Estimates, from a fitted model

ML-estimated hardness [GPa]:
BaGeSn, 2.4
TbIn5Ni2, 3.6
CsEr2Li3S5, 2.5
Cr(KSe)3, 1.1
Mn2B0.85O0.15, 16
CoAu3, 2.1
Ge1.928Sb1.729Sn0.091Te4.64Pb0.613, 0.8
SbBr5 (antimony(V) bromide) [No. 14], 0.51
Ta1.97Co11.03, 5.1
Sc0.95Yb0.05AlO3 [No. 167], 15
GaRh2, 4.2
Br6O21Sm2Te3, 3.0
Ag3Nd(PO4)2, 3.7
TiZrWC3, 27
Bi3In5O12 [No. 230], 6.3
PrTaGe, 5.1
Y2.96Nd0.04Ga5O12 [Ia-3d], 15
Mg2SmAs2, 4.7
Sc2Ti3Nb6O24, 9
Zr0.82Ti0.18O2, 10
Cu3S2Br2, 1.2
Ir3In, 4.8
Fe2RuSi, 7.0
CeMg2, 1.8
SrAg2O2, 2.5
Re2O, 13
HgSbPd, 2.7
Ti2C (dititanium carbide), 9
Ti2S3 (titanium sesquisulfide), 5.2
AlB6, 23
B15C19, 29
Gd2Mn17 [P63/mmc], 5.8